Surrogate-model predictions

Q: What does estimated HSE06 give for the first-neighbour pair formed by the Be-on-Cd substitution and substitutional N on the Te site in zinc-blende CdTe?
A: The binding energy (positive if they attract) (Be_Cd(0) + N_Te(-1) → Be_Cd–N_Te(-1)) is -0.21 eV.

Task: estimate the ML-predicted HSE06 result for interstitial Cl next to interstitial Fe in silicon.
Answer: energy lowering upon pairing, Cl_i(+1) + Fe_i(0) → Cl_i–Fe_i(+1) 0.61 eV

Task: estimate the estimated r2SCAN result for N atom at an interstitial site in the -1 charge state in HfSiO4 (zircon-type).
Answer: migration enthalpy 1.14 eV

Q: What does surrogate HSE06 give for Cu on Ti's site next to Ga on Sr's site in tetragonal SrTiO3?
A: The binding energy (positive if they attract) (between neutral defects) is 2.99 eV.

Task: estimate the estimated r2SCAN result for diffusing Sn interstitials [+2] in Al2O3 (space group C2/m) (θ-phase).
Answer: migration barrier 1.23 eV

Task: estimate the ML-estimated HSE06 result for the interstitial Hf atom [0] in 3C-SiC.
Answer: hopping barrier for long-range diffusion 1.76 eV

Q: What does surrogate r2SCAN give for the +3 state of Sb on interstitial sites in anatase TiO2?
A: The long-range migration barrier is 1.43 eV.

Q: What does ML-predicted HSE06 give for As on La's site next to Mg on Al's site in rhombohedral LaAlO3 (space group R-3c)?
A: The binding energy evaluated at mid-gap is 0.34 eV.